* Cs12La12SnRh3O35 [No. 1]: ML-r2SCAN meta-GGA valence-band hole effective mass 12.5 mₑ